{"compound": "LiAgHfTeO6", "space_group": "F-43m", "system": "(311) surface", "method": "ML-r2SCAN+rVV10", "surface energy γ [J/m^2]": 1.5}
{"compound": "Ti3AsNH", "space_group": "Cmcm", "system": "(130) face", "method": "ML-DFT-r2SCAN", "surface energy γ [J/m^2]": 1.1}